# Neural-network predictions for real and hypothetical materials (not simulated directly)

Q: What does ML-r2SCAN with HSE06 band edges give for the point defect Al_Zn in BeS₅Zn₄ in I-4m2 (in the growth that favours it most) (remark: further charges may be stable)?
A: The defect formation energy with EF halfway between the VBM and CBM is -0.11 eV.

Q: What does ML-r2SCAN+D3 give for a-S₀.₆₁Ge₀.₂₄Ga₀.₁₅ (remark: a learned potential made the glass)?
A: The predicted bandgap without tail states is 2.20 eV.

Q: What does ML-r2SCAN with hybrid band edges give for a-Er₀.₆Ga₀.₄O₁.₅ in contact with 4H-SiC (remark: a learned potential made the glass; this method failed a lab check; 4f levels left out)?
A: The conduction band offset (Er₀.₆Ga₀.₄O₁.₅ minus 4H-SiC) is -0.21 eV.

Task: estimate the ML-r2SCAN result for a-Zr₀.₄₇Te₀.₄Hf₀.₁₃Ox (remark: a learned potential made the glass).
Answer: dielectric constant κ (static) 18.8